Estimated by a model fitted to DFT

crystal; space group; case; theory; remark; result
monoclinic HfO2; P21/c; Al on Hf's site next to Mn on Hf's site; surrogate hybrid DFT (HSE06); shallow levels aren't counted; ε(2+/+) − E_v 0.39 eV
InGaZnO4; P2/m; Be on In's site next to Be on Zn's site, an ordered alloy; ML-hybrid DFT (HSE06); shallow levels aren't counted; E_c − ε(0/−) 2.08 eV
2H-molybdenum(IV) sulfide; P63/mmc; Sc_Mo–Cu_i pair; ML-hybrid DFT (HSE06); shallow levels aren't counted; ε(0/−) − E_v 0.2 eV
rhombohedral lanthanum aluminum oxide; -; In_La–H_i pair; estimated hybrid DFT (HSE06); -; E_b (positive means attraction) for (In_La-H_i)[2+] formed from In_La[+] + H_i[+] 0.23 eV
c-elemental silicon; -; substitutional platinum paired with a vanadium interstitial; surrogate hybrid DFT (HSE06); -; E_b (positive means attraction) for (Pt_Si-vanadium_i)[2+] formed from Pt_Si[0] + vanadium_i[2+] 0.85 eV
bixbyite indium sesquioxide; Ia-3; P_O–Va_O pair; surrogate hybrid DFT (HSE06); -; E_b (positive means attraction) for neutral pair from neutral constituents 1.94 eV
4H-carborundum; -; Cl_C–O_C pair; ML-estimated hybrid DFT (HSE06); -; E_b (positive means attraction) for (Cl_C-O_C)[0] formed from Cl_C[0] + O_C[0] 1.25 eV
zinc-blende indium monophosphide; F-43m; Ni_In–Cr_i pair; ML-estimated hybrid DFT (HSE06); -; E_b (positive means attraction) for neutral pair from neutral constituents 1.5 eV
wurtzite gallium mononitride; -; As_Ga–O_N pair; estimated hybrid DFT (HSE06); shallow levels aren't counted; ε(3+/+) − E_v 1.29 eV
α-aluminium oxide; R-3c; Li_i–Na_i pair; ML-predicted hybrid DFT (HSE06); -; E_b (positive means attraction) for (Li_i-Na_i)[0] formed from Li_i[−] + Na_i[+] 1.54 eV
BeO (beryllium monoxide); P63mc; interstitial chromium (Cr_i) diffusion, wurtzite, q=+2; ML-predicted hybrid DFT (HSE06); -; migration barrier 1.87 eV
tetragonal strontium titanium oxide; I4/mcm; Ni_Ti–Sr_Ti pair; ML-predicted hybrid DFT (HSE06); shallow levels aren't counted; E_c − ε(2+/+) 2.91 eV
rutile TiO2; P42/mnm; Al on Ti's site next to P on Ti's site; ML-estimated hybrid DFT (HSE06); -; E_b (positive means attraction) for (Al_Ti-P_Ti)[0] formed from Al_Ti[−] + P_Ti[+] 0.18 eV
GeO2 (germanium oxide); P3121; interstitial boron (B_i) diffusion, α-quartz, q=+1; ML-estimated DFT (r2SCAN); -; migration barrier 1.72 eV
monoclinic gallia; -; Cl_O–Co_i pair; ML-hybrid DFT (HSE06); -; E_b (positive means attraction) for neutral pair from neutral constituents -0.52 eV
BAs (boron monoarsenide); F-43m; interstitial ruthenium (Ru_i) diffusion, zinc-blende, q=0; ML-estimated hybrid DFT (HSE06); -; migration barrier 1.86 eV
quartz (silicon(IV) oxide); P3221; F_O–Be_i pair; surrogate hybrid DFT (HSE06); -; E_b (positive means attraction) for (F_O-Be_i)[+] formed from F_O[+] + Be_i[0] 3.44 eV
HfSiO4; I41/amd; W on Si's site next to a vacancy of Hf; ML-predicted hybrid DFT (HSE06); shallow levels aren't counted; E_c − ε(3+/2+) 7.09 eV
CaF2 (calcium difluoride); Fm-3m; Va_Ca-mediated Ba_Ca diffusion, fluorite-type, q=-2; ML-predicted DFT (r2SCAN); -; migration barrier 2.71 eV
alpha-germanium; -; Al_Ge–Ni_i pair; estimated hybrid DFT (HSE06); shallow levels aren't counted; ε(0/−) − E_v 0.29 eV
wurtzite aluminium nitride; -; W_Al–Zr_Al pair; surrogate hybrid DFT (HSE06); -; E_b (positive means attraction) for (W_Al-Zr_Al)[4+] formed from W_Al[3+] + Zr_Al[+] -1.58 eV
BN; F-43m; O on N's site next to interstitial Be; ML-hybrid DFT (HSE06); -; E_b (positive means attraction) for neutral pair from neutral constituents 1.46 eV
wurtzite zinc monoxide; -; C_O–Na_Zn pair; ML-hybrid DFT (HSE06); -; E_b (positive means attraction) for E_F = E_v + E_g/2 0.6 eV
zinc-blende GaP; F-43m; interstitial H next to interstitial Li; estimated hybrid DFT (HSE06); -; E_b (positive means attraction) for (H_i-Li_i)[0] formed from H_i[−] + Li_i[+] 0.93 eV
bixbyite scandium(III) oxide; -; F_O–Re_Sc pair; ML-estimated hybrid DFT (HSE06); -; E_b (positive means attraction) for (F_O-Re_Sc)[2+] formed from F_O[+] + Re_Sc[+] -0.24 eV
monoclinic zirconium oxide; P21/c; Sc_Zr–Te_O pair; estimated hybrid DFT (HSE06); shallow levels aren't counted; ε(+/−) − E_v 2.23 eV
zinc-blende ZnS; F-43m; Se_S–O_i pair; estimated hybrid DFT (HSE06); shallow levels aren't counted; E_c − ε(+/0) 3.11 eV
hexagonal lanthanum(III) oxide; -; Ta_La–Zn_La pair; ML-hybrid DFT (HSE06); -; E_b (positive means attraction) for n-type limit, E_F = E_c 0.02 eV
cubic cerium(IV) oxide; -; Sc_Ce–H_i pair; surrogate hybrid DFT (HSE06); -; E_b (positive means attraction) for (Sc_Ce-H_i)[−] formed from Sc_Ce[−] + H_i[0] 0.48 eV
YF3 (yttrium(III) fluoride); Pnma; interstitial calcium (Ca_i) diffusion, orthorhombic, q=+2; surrogate DFT (r2SCAN); -; migration barrier 1.6 eV
β-trisilicon tetranitride; P63/m; Ba_Si–Sc_Si pair; estimated hybrid DFT (HSE06); shallow levels aren't counted; ε(+/0) − E_v 0.66 eV
GaAs; F-43m; Fe migration by the vacancy mechanism, zinc-blende, on Ga's site, paired with a vacancy of Ga, charge +2; ML-estimated hybrid DFT (HSE06); -; migration barrier 2.39 eV